Surrogate-model predictions

Within ML-predicted HSE06 hybrid DFT, the As-Sc pair (AsC–ScSi) in 4H-SiC is found to have an Eb (As_C^{+1} + Sc_Si^{-1} → (As_C–Sc_Si)^{0}, > 0 is attractive) of 0.57 eV.
Within ML-estimated HSE06 hybrid DFT, the Al-Sr pair (AlHf–SrHf) in polar orthorhombic HfO2 [Pca21] is found to have an Eb (Al_Hf^{0} + Sr_Hf^{0} → (Al_Hf–Sr_Hf)^{0}, > 0 is attractive) of 1.45 eV.
The C-Y pair (CSi–YSi) in β-Si3N4 was studied in surrogate HSE06 hybrid DFT, where its Eb (neutral pair from neutral constituents, > 0 is attractive) equals 1.55 eV.
Within ML-predicted HSE06 hybrid DFT, the Ga-W pair (GaAl–WAl) in alpha-Al2O3 is found to have an Eb (Ga_Al^{0} + W_Al^{-1} → (Ga_Al–W_Al)^{-1}, > 0 is attractive) of 0.13 eV.
Within ML-estimated HSE06 hybrid DFT, the Al-P pair (AlHf–PO) in HfZrO4 [Pc] (chemically ordered alloy) is found to have an Eb (Al_Hf^{-1} + P_O^{+1} → (Al_Hf–P_O)^{0}, > 0 is attractive) of 1.35 eV.
Within ML-predicted HSE06 hybrid DFT, La on In's site next to Y on Ga's site in InGaZnO4 [P2/m] (an ordered alloy) is found to have an Eb (La_In^{0} + Y_Ga^{0} → (La_In–Y_Ga)^{0}, > 0 is attractive) of 0.05 eV.
The Mg-Mn pair (MgAl–MnAl) in wurtzite AlN was studied in surrogate HSE06 hybrid DFT, where its Eb (neutral pair from neutral constituents, > 0 is attractive) equals 1.33 eV.
Within estimated HSE06 hybrid DFT, the Be-Mn pair (Be_Ga–Mn_i) in beta-Ga2O3 is found to have an Eb (Be_Ga^{-1} + Mn_i^{0} → (Be_Ga–Mn_i)^{-1}, > 0 is attractive) of 0.48 eV.
The N-Zr pair (NSi–ZrGe) in zinc blende SiGe (chemically ordered alloy) was studied in surrogate HSE06 hybrid DFT, where its Eb (Fermi level at the valence band maximum, > 0 is attractive) equals 0.96 eV.
The Al-Te pair (AlMo–TeS) in 2H-MoS2 [P63/mmc] was studied in ML-estimated HSE06 hybrid DFT, where its Eb (Fermi level in the middle of the gap, > 0 is attractive) equals 0.3 eV.
The C-Cr pair (C_Si–Cr_i) in α-quartz SiO2 [P3221] was studied in ML-estimated HSE06 hybrid DFT, where its Eb (C_Si^{0} + Cr_i^{0} → (C_Si–Cr_i)^{0}, > 0 is attractive) equals 1.5 eV.
The W-F pair (W_Ga–F_i) in wurtzite GaN [P63mc] was studied in ML-estimated HSE06 hybrid DFT, where its Eb (Fermi level in the middle of the gap, > 0 is attractive) equals 1.37 eV.
Within ML-predicted HSE06 hybrid DFT, the K-Sc pair (KGa–ScGa) in zinc blende GaAs is found to have an Eb (Fermi level at the conduction band minimum, > 0 is attractive) of 0 eV.
The La-Zn pair (LaMg–ZnMg) in rock salt MgO was studied in ML-estimated HSE06 hybrid DFT, where its Eb (La_Mg^{+1} + Zn_Mg^{-1} → (La_Mg–Zn_Mg)^{0}, > 0 is attractive) equals 0.69 eV.
Within surrogate HSE06 hybrid DFT, the F-Cu pair (F_Sb–Cu_i) in zinc blende GaSb [F-43m] is found to have an Eb (neutral pair from neutral constituents, > 0 is attractive) of 0.9 eV.
Within ML-HSE06 hybrid DFT, the As-Si pair (AsLa–SiLa) in hexagonal La2O3 is found to have an Eb (As_La^{-2} + Si_La^{+1} → (As_La–Si_La)^{-1}, > 0 is attractive) of 0.74 eV.
Pt on Si's site next to interstitial Mn in diamond cubic Si [Fd-3m] was studied in ML-estimated HSE06 hybrid DFT, where its Eb (Pt_Si^{-1} + Mn_i^{+1} → (Pt_Si–Mn_i)^{0}, > 0 is attractive) equals 1.45 eV.
The Ti-Cu pair (Ti_Cd–Cu_i) in sphalerite-type CdTe was studied in ML-estimated HSE06 hybrid DFT, where its Eb (Ti_Cd^{+2} + Cu_i^{+1} → (Ti_Cd–Cu_i)^{+3}, > 0 is attractive) equals -0.56 eV.
The Si-Y pair (SiGe–YGe) in α-quartz GeO2 was studied in surrogate HSE06 hybrid DFT, where its Eb (Si_Ge^{0} + Y_Ge^{+2} → (Si_Ge–Y_Ge)^{+2}, > 0 is attractive) equals 0.49 eV.
Within ML-predicted HSE06 hybrid DFT, N on O's site next to Ti on Sn's site in rutile SnO2 [P42/mnm] is found to have an Eb (N_O^{+2} + Ti_Sn^{0} → (N_O–Ti_Sn)^{+2}, > 0 is attractive) of 0.79 eV.
The W-Cr pair (W_Zr–Cr_i) in monoclinic ZrO2 was studied in ML-predicted HSE06 hybrid DFT, where its Eb (Fermi level at the host's own trapped hole's level, > 0 is attractive) equals -0.93 eV.
The La-Ni pair (La_Si–Ni_i) in sinoite (Si2N2O) was studied in ML-estimated HSE06 hybrid DFT, where its Eb (La_Si^{-1} + Ni_i^{+1} → (La_Si–Ni_i)^{0}, > 0 is attractive) equals 1.51 eV.
Within surrogate HSE06 hybrid DFT, B on W's site next to N on S's site in 2H-WS2 [P63/mmc] is found to have an Eb (Fermi level in the middle of the gap, > 0 is attractive) of -0.67 eV.
Within surrogate HSE06 hybrid DFT, the P-Na pair (P_C–Na_i) in diamond (C) is found to have an Eb (P_C^{0} + Na_i^{+1} → (P_C–Na_i)^{+1}, > 0 is attractive) of 0.2 eV.